Formula, Space group, Theory, Remark, Result
NaAu4Sb2, R-3m, ML-r²SCAN, -, wavelength (dip in reflectance) 549 nm
Ce3Sc20MoO23, Pmm2, ML-r²SCAN, -, cohesive energy 6.68 eV/atom
Sc2TaGe2Pt2Rh11, Pmn21, ML-r²SCAN, -, net magnetic moment 0.000 μB/atom
FeIrP2, P-3m1, ML-r²SCAN, -, mean interband ε2 from 800 to 2500 nm 26.0
Mn2Al2O5, P6_3/mmc, ML-r2SCAN+U, -, magnetisation 0.002 T
Cs3Au7, P-1, ML-r²SCAN, -, elastic constant (C44) 16.3 GPa
GaAl2VO6, R3, ML-r2SCAN+U, -, magnon bandwidth 2.46 meV
YCrS3, R-3, ML-r²SCAN, -, highest longitudinal phonon frequency at gamma 366 cm-1
Sr2HoCu2GaS7, Ima2, ML-r²SCAN, 4f moments left out, magnon bandwidth 152 meV
Ca2La4YNi3O2, I4_122, ML-r²SCAN, -, highest plasma frequency 2.46 eV
V2Ge3Mo4Au3, P-42m, ML-r²SCAN, -, least unscreened plasma energy over polarisations 1.95 eV
La2InSbO7, Imma, ML-r²SCAN, -, mean phonon frequency 322 cm-1